A machine-learned model estimated all of the following values to approximate the stated functional; they are not calculations or measurements. Some random noise has been added.

In this work, the segregation energy (energy change on moving the dopant from inside the semiconductor to its most stable interface site) for N on a host lattice site at the interface of Pt2Ga3 (relaxed from COD 7221119) on Ge(001) (remark: an idealized interface) at the surrogate r2SCAN level is -1.6 eV.
The surrogate r2SCAN number for the segregation energy (best interface site versus semiconductor bulk, negative values favour pile-up) of the Ta interstitial at the interface of Si(111) with an overlayer of Ni2B (remark: an idealized interface) is -1.9 eV.
[surrogate r2SCAN] The dopant segregation energy (best interface site relative to the semiconductor interior, negative if the interface is preferred) for one H atom in an interstitial position at the buried interface of Lu5Si3 (relaxed from COD 7222809)-covered Si(001) (remark: an idealized interface) is -0.8 eV.
Property: interfacial dopant segregation energy; system: Al occupying one Ge site in the interfacial region of PtSi/Ge(110) (remark: an idealized interface); surrogate r2SCAN value: -1.9 eV.
For reference, the surrogate r2SCAN dopant segregation energy for the amorphous Ga0.9Al0.1O1.5/Si(001) interface with Ga at a site normally held by Si (remark: an idealized interface; a learned potential made the glass) is 0.2 eV.
Surrogate r2SCAN puts the minimum segregation energy (interface minus semiconductor interior, at the most favourable site) for an extra Fe atom between lattice sites at the HfSi2/SiGe(001) interface (remark: an idealized interface) at -2.9 eV.
Entry for an interstitial C atom placed at the Pb-on-Si(001) interface (remark: an idealized interface): surrogate r2SCAN best-site segregation energy = -1.6 eV.
What does surrogate r2SCAN give for the interface segregation energy (referenced to the dopant inside the semiconductor, negative if the best interface site attracts it) of Mo at an interstitial site at the VGe2/Si(001) interface (remark: an idealized interface)? about -1.48 eV.
Based on surrogate r2SCAN, the segregation energy (negative when the best interface site is more stable than a site inside the semiconductor) for VH2 (relaxed from COD 1538936) on Si(001) with Te on the Si sublattice at the interface (remark: an idealized interface) is estimated at -1.80 eV.
The surrogate r2SCAN prediction for the minimum segregation energy (interface minus semiconductor interior, at the most favourable site) of an extra Mn atom between lattice sites at the plane of contact between Mo3Ge and SiGe(110) (remark: an idealized interface) is -2.9 eV.
The interfacial dopant segregation energy that surrogate r2SCAN assigns to Sn on the Ge sublattice in the interfacial region of PtGe2 (CaCl2 type)/Ge(111) (remark: an idealized interface) is -0.4 eV.
According to surrogate r2SCAN, the energy of segregation (dopant at the optimal interface site minus dopant in the semiconductor) for the S_i defect at the buried interface of amorphous Al0.9Mg0.1O1.45-covered SiGe(001) (remark: an idealized interface; a learned potential made the glass) equals -2.1 eV.
Turning to an interface between IrGe (MnP type) and Si(111) containing F at an interstitial site (remark: an idealized interface), the surrogate r2SCAN segregation energy (minimum dopant energy over interface sites minus its energy within the semiconductor) amounts to -1.4 eV.
The surrogate r2SCAN data give the bulk-to-interface transfer energy (dopant energy at the best interface site minus that in the semiconductor) for an interstitial vanadium atom placed at the CuAl (relaxed from COD 9017528)-on-Si(001) interface (remark: an idealized interface) as about -2.25 eV.
Method: surrogate r2SCAN; property: interface segregation energy; structure: one As atom in place of a host Si atom in the interfacial region of ScRh3/Si(110) (remark: an idealized interface); value: -0.8 eV.
